Pt on C's site in Be2C [Fm-3m] was studied in ML-r²SCAN with HSE06 band edges (remark: further charges may be stable), where its charge-state transition level (0/-) referenced to the VBM equals 2.0 eV. Within ML-r²SCAN with HSE06 band edges, interstitial Ti in tetragonal Cd₂TiO₄ [P4₃22, tetragonal] (remark: further charges may be stable) is found to have a charge-state transition level (0/-) referenced to the VBM of 3.5 eV. Interstitial O in cubic dicesium oxide [Pn-3m, cubic] was studied in ML-HSE06 (remark: further charges may be stable), where its charge-state transition level (0/-) referenced to the VBM equals 1.4 eV. Within ML-HSE06, S on the Ni site in rhombohedral NiHfS₃ [R-3, rhombohedral] (remark: further charges may be stable) is found to have a charge-state transition level (0/-) referenced to the VBM of 1.3 eV. Li on Ag's site in YAgSe2 [P212121] was studied in ML-r²SCAN+rVV10 with HSE06 band edges (remark: further charges may be stable), where its charge-state transition level (0/-) referenced to the VBM equals 1.7 eV. Within ML-DD-RSH-CAM, a H interstitial defect in cubic hafnium tungstate [P2₁3, cubic] (remark: further charges may be stable) is found to have a charge-state transition level (0/-) referenced to the VBM of 6.1 eV. Te on the Zn site in zinc telluride was studied in ML-DD-RSH-CAM (remark: further charges may be stable), where its charge-state transition level (0/-) referenced to the VBM equals 1.6 eV. Al substituting for Si in triclinic Na₂SiO₂(OH)₂·4H₂O [P-1, triclinic] was studied in ML-r²SCAN+rVV10 with HSE06 band edges (remark: further charges may be stable), where its charge-state transition level (0/-) referenced to the VBM equals 2.3 eV. Within ML-HSE06, an Al monovacancy in monoclinic ScAl₇N₈ [Cm, monoclinic] (remark: further charges may be stable) is found to have a charge-state transition level (0/-) referenced to the VBM of 1.8 eV. Within ML-r²SCAN+rVV10 with HSE06 band edges, Hf on Zn's site in MgZnTe2 [P-4m2] (remark: further charges may be stable) is found to have a charge-state transition level (0/-) referenced to the VBM of 2.6 eV. Within ML-HSE06, S substituting for P in monoclinic CuP₃O₈ [C2/m, monoclinic] (remark: further charges may be stable) is found to have a charge-state transition level (0/-) referenced to the VBM of 1.9 eV. Fe substituting for Sc in hexagonal ScAl₃C₃ [P6₃/mmc, hexagonal] was studied in ML-r²SCAN with HSE06 band edges (remark: further charges may be stable), where its charge-state transition level (0/-) referenced to the VBM equals 0.4 eV. Within ML-r²SCAN+rVV10 with HSE06 band edges, S on the Zn site in tetragonal Hg₃ZnS₄ [I-42m, tetragonal] (remark: further charges may be stable) is found to have a charge-state transition level (0/-) referenced to the VBM of 1.1 eV. N on S's site in Na2InIrS4 [P2/m] was studied in ML-r²SCAN+rVV10 with HSE06 band edges (remark: further charges may be stable), where its charge-state transition level (0/-) referenced to the VBM equals 0.7 eV. Mg on La's site in La2Hf2O7 [Fd-3m] was studied in ML-r²SCAN with HSE06 band edges (remark: further charges may be stable), where its charge-state transition level (0/-) referenced to the VBM equals 0.8 eV. Interstitial Ga in rhombohedral Al₄Ga₆O₁₅ [R3, rhombohedral] was studied in ML-HSE06 (remark: further charges may be stable), where its charge-state transition level (0/-) referenced to the VBM equals 5.4 eV.